We used a machine-learned model to estimate what the named method would give for every value below; these are not calculations or measurements. Some random noise has been added.

Here the relaxed film-substrate work of separation for an overlayer of Ta(110) on MoN(10-10) with an amount of carbon equivalent to 0.56 ML at the buried interface (remark: not checked against measurements) is given by ML-predicted r²SCAN as 1.9 J/m^2.
The predicted relaxed interfacial work of separation for the interface between Cu(111) and HfN(001) containing sulfur at 11.8 atoms per nm² (remark: this method has passed no lab check, and failed one on pairs that react), using ML-predicted r2SCAN+rVV10, is 1.93 J/m^2.
With exchange and correlation described by ML-predicted r2SCAN+rVV10, the interfacial work of separation (both surfaces relaxed, impurity retained by the one that binds it more strongly) for a film of Cu(111) on Ti-terminated Ti2SC(0001) with 11.3 sulfur atoms per square nanometre at the interface (remark: this method has passed no lab check, and failed one on pairs that react) is 1.7 J/m^2.
At the ML-predicted r²SCAN level, the relaxed work of separation (impurity left on the energetically preferred surface) for an overlayer of Tl(0001) on PtSi(011) with 13.7 atoms/nm² of nitrogen at the buried interface (remark: not checked against measurements) is 0.04 J/m^2.
In ML-predicted r2SCAN+rVV10, the work of separation (relaxed, with the impurity staying on whichever surface gives the lower energy) associated with an overlayer of Ag(111) on VSi2(11-21) with sulfur at a coverage of 0.86 ML at the buried interface (remark: this method has passed no lab check, and failed one on pairs that react) is 0.83 J/m^2.
[ML-predicted r²SCAN] The relaxed work of separation (cost per unit area of detaching the film, with the impurity on the more favourable face) for the Cu(111)/LiTaO3(10-10) junction incorporating carbon impurities at 3.6e14 cm⁻² (remark: not checked against measurements) is 0.7 J/m^2.
[ML-predicted r2SCAN+rVV10] The relaxed work of separation for Ca(111)/Al-terminated Ti2AlC(0001) with 1/4 ML of carbon between film and substrate (remark: this method has passed no lab check, and failed one on pairs that react) is 1.8 J/m^2.
The ML-predicted r²SCAN separation energy per unit area (after relaxation, impurity kept on the side that minimizes the energy) for a film of Au(111) on TiN(110) with 0.45 ML of chromium at the interface (remark: not checked against measurements) is about 2.8 J/m^2.
For a system consisting of Ni(001)/Pd-terminated PdCoO2(0001) with 5.2 atoms/nm² of oxygen between film and substrate (remark: this method has passed no lab check, and failed one on pairs that react), the ML-predicted r2SCAN+rVV10 separation energy per unit area (after relaxation, impurity kept on the side that minimizes the energy) is about 3.47 J/m^2.
Next is CuAu(101) bonded to TaC(001) with 0.67 ML of hydrogen in between (remark: this method has passed no lab check, and failed one on pairs that react), where ML-predicted r2SCAN+rVV10 puts the relaxed film-substrate work of separation at 1.41 J/m^2.
ML-predicted r2SCAN+rVV10 | the Al(001)/TaSi2(0001) boundary decorated with fluorine at 1.00 monolayer coverage (remark: this method has passed no lab check, and failed one on pairs that react) | separation energy per unit area (after relaxation, impurity kept on the side that minimizes the energy) | 1.2 J/m^2
In ML-predicted r²SCAN, the relaxed adhesion energy (work per area to split the interface, minimized over which surface keeps the impurity) associated with the interface between Na(110) and BaO(001) containing 11.5 atoms/nm² of carbon (remark: not checked against measurements) is about 0.03 J/m^2.
For the relaxed adhesion energy (work per area to split the interface, minimized over which surface keeps the impurity) for Sc(0001) bonded to Si2N2O(110) with 3.0e14 atoms/cm² of aluminum in between (remark: this method failed its lab check), the ML-predicted r2SCAN+rVV10 value is 2.35 J/m^2.
We report the ML-predicted r2SCAN+rVV10 work of adhesion (energy per area to part the interface into relaxed surfaces, leaving the impurity where the energy is lower) for N-terminated ε-TaN-type TaN(11-21) coated with Cr(110), with oxygen impurities at 8.6e14 cm⁻² at the boundary (remark: this method has passed no lab check, and failed one on pairs that react) as about 1.8 J/m^2.
Question: For Au(111) on TaSi2(11-21) with an amount of hydrogen equivalent to 0.94 ML between them (remark: this method has passed no lab check, and failed one on pairs that react), what is the film-substrate work of separation (including relaxation, with the impurity remaining on the surface where it is more stable) in ML-predicted r2SCAN+rVV10? Answer: 1.17 J/m^2.
